None of the values below was calculated or measured; each is a machine-learned estimate of what the named method would yield. Some random noise has been added.

Our ML-estimated HSE estimate of the Eb for neutral defects (energy released on pairing) for a pair made of a Pd substitutional and a Be substitutional (Pd_{Ge}–Be_{Ge}) in α-germanium is 0.7 eV.
For silicon-site niobium complexed with germanium-site fluorine in zincblende Si₀.₅Ge₀.₅ (F-43m, cubic, an ordered alloy), the ML-estimated HSE binding energy (positive if they attract) (between neutral defects) is 2.6 eV.
The value we adopt for the ML-estimated HSE E<sub>bind</sub> (neutral pair from neutral constituents, energy cost of separating the pair) of Se on Ge's site next to interstitial N in zinc-blende SiGe (F-43m, an ordered alloy) is about 1.87 eV.
We report the ML-estimated HSE interstitial binding energy (relative to the existing neutral cluster and a distant neutral interstitial, positive if bound) for a single Fe interstitial trapped by a vacant site bordered by two S in substitutional positions in diamond-cubic Ge (Fd-3m) as 2.70 eV.
Method: ML-estimated HSE; property: complex binding energy (neutral pair from neutral constituents, isolated defects minus complex); structure: a complex of an interstitial Au atom and substitutional Se (Au_i–Se_Si) in diamond cubic elemental silicon (Fd-3m); value: 0.97 eV.
In the ML-estimated HSE description of the palladium-aluminum pair (Pd(i)–Al(i)) in zincblende SiGe (F-43m, an ordered alloy), the binding energy Eb (neutral defects, positive means attraction) is 1.22 eV.
The interstitial trapping energy (energy before capture minus energy after, neutral charge states throughout) obtained with ML-estimated HSE for Hf at an interstitial site trapped by a monovacancy with four In substituted in its first shell in diamond cubic Si (Fd-3m) is 1.2 eV.
Estimated association energy (neutral pair from neutral constituents, energy cost of separating the pair) for a Re-on-Si substitution paired with a Sn-on-Si substitution (Re<sub>Si</sub>–Sn<sub>Si</sub>) in zinc-blende SiGe (ordered alloy) (ML-estimated HSE): about 0.47 eV.
